compound; space group; functional; resistivity ρ at 300 K [μΩ·cm]
TaPt2Si2; I4/mmm, no. 139; ML-PBEsol; 34.8